Estimates, from a fitted model

# ML-estimated band gap [eV]; ML-estimated thermal conductivity k [W/mK]; ML-estimated atomic volume [Å³]; ML-estimated bulk modulus [GPa]
AgAlGeTe4: 0.95, 1.0, 30.0, 30.2
Cs2Sn0.98Ga0.02I5.97: 1.24, 0.43, 44.3, 10.4
Mn3Gd2As4S12: 1.71, 1.0, 21.4, 44.5
Br10MgO6V4: 1.63, 1.3, 24.6, 14.9
ZnSmKS3: 3.15, 1.5, 25.0, 34.6
KPrSnSe4 (P212121): 1.94, 0.79, 30.7, 21.5
Te0.94Se0.06: 0.38, 1.3, 33.4, 20.3
PdIn2K4Se6: 1.76, 0.71, 30.2, 19.9
EuSiSe3: 2.02, 1.2, 26.6, 37.6
CuZnC4N4: 4.34, 3.4, 17.97, 41.5
TaSrS2N: 1.41, 2.3, 18.79, 94
Ge0.63Sn0.37Sb2Te4: 0.38, 0.64, 30.9, 34.2
Pd2SbS1.86Se0.14I3: 1.33, 1.0, 29.0, 24.1
Gd2TiZn0.99Cu0.01O6: 3.59, 2.3, 11.74, 166
CeORbSe: 2.45, 1.6, 26.1, 46.2
Sr0.15Mg0.85K2O2: 4.13, 2.0, 17.76, 51
Tb2Mg3As4S16: 2.33, 1.3, 23.3, 33.8
Cs2SiHgS4: 3.10, 0.51, 30.7, 19.9
Li0.25Na0.75Ti2BiO6: 3.35, 1.5, 11.92, 110
BaGa3.6Al0.4Se7 (#7): 2.78, 0.57, 26.0, 40.1
BaYbMn4O7: 2.00, 2.7, 12.82, 117
V4Na1.25Li0.75O11: 2.31, 2.1, 12.69, 54
Ce0.8Nd0.2O2 (#225): 3.14, 6.9, 13.52, 194
Ti4Cu3BaO12: 1.77, 2.9, 10.62, 177
La8Ge2Ga2S14Se5: 2.36, 1.0, 24.0, 60
AgLaBaS3 (#62): 2.66, 1.0, 25.7, 51
Tl2S3: 1.67, 0.74, 25.8, 23.9
MgNa2Ge2S6: 2.98, 1.4, 23.0, 28.4
Bi4Sc3Sr10Sb3O28: 2.97, 1.4, 14.30, 131
LuRbTe2: 2.49, 1.7, 35.7, 30.7
K3PS3Se: 3.12, 0.9, 28.1, 18.1
CuAs0.81Sb0.19O5.5H4 (#2): 3.31, 2.6, 9.72, 41.3